# Neural-network predictions for materials that may not exist (not first-principles results)

Compound	Symmetry	Theory	Remark	Result
Na2Sc2PbSe3O2	No. 7	ML-r²SCAN	-	estimated bandgap 2.05 eV
LiCuIn2S4	No. 82	ML-r2SCAN+rVV10	-	rigidity modulus 22.1 GPa
Pd9Ru8Al18As	No. 155	ML-r²SCAN	-	estimated bandgap 0.00 eV
Lu–Al–As glass (44 at.% Lu, 27 at.% Al and 29 at.% As)	-	ML-r2SCAN+rVV10	a learned potential made the glass	Young's modulus 85 GPa
CuTl2Hf2	No. 139	ML-r2SCAN+rVV10	-	estimated bandgap 0.00 eV
Mg5Ga2 on O-terminated diamond(001)	-	ML-r²SCAN	-	interfacial energy σ -4.35 J/m^2
YCuSe2	P3m1	ML-r²SCAN	without LO-TO splitting	highest optical phonon frequency at Γ 222 1/cm
Ba3CaAs4O8	P1	ML-r²SCAN	-	estimated bandgap 1.26 eV
Ni3Ge/InGaP2(110) stack	-	ML-r²SCAN	-	interfacial energy σ 0.76 J/m^2
Zn(0001)/single-layer PtSe2	-	ML-r2SCAN+rVV10	-	unrelaxed W_sep 0.57 J/m^2
C13H14OS	No. 2	ML-r2SCAN+rVV10	-	hole effective mass 7.3 m0
amorphous Sr54Co46 oxide	-	ML-r2SCAN+rVV10	a learned potential made the glass	volumetric mass density 4.82 g/cm^3